Estimates from a network trained on simulations for real and hypothetical materials

Task: estimate the ML-DFT-r2SCAN result for Sn2RuIr3Ge4 (P-4m2, tetragonal).
Answer: bulk modulus 165 GPa

Q: What does ML-DFT-r2SCAN give for Zr2BIrPd (Fd-3m)?
A: The bulk modulus is 195 GPa.

Task: estimate the ML-DFT-r2SCAN result for FrKSrIn2S5 (P21, monoclinic).
Answer: bulk modulus 28 GPa

Task: estimate the ML-DFT-r2SCAN result for LuHfCuAl3 (R3m, rhombohedral).
Answer: bulk modulus 112 GPa

Task: estimate the ML-r2SCAN+rVV10 result for CdCu4AsI7 (P4/mnc).
Answer: bulk modulus 26 GPa

Task: estimate the ML-DFT-r2SCAN result for Mg4AuSe2O (P2/m, monoclinic).
Answer: bulk modulus 75 GPa

Task: estimate the ML-r2SCAN+rVV10 result for Sr2PtRh2I2O6 (P3m1, trigonal).
Answer: bulk modulus 55 GPa

Q: What does ML-DFT-r2SCAN give for Na5V2O12 (C2/m, monoclinic)?
A: The bulk modulus is 37 GPa.